AcH8Pb3 (space group Cccm) / ML-r2SCAN meta-GGA / formation energy: -0.13 eV atom⁻¹
Mo$_{2}$C in contact with InP(001) / ML-r2SCAN meta-GGA / γ$_{int}$: 1.18 J/m²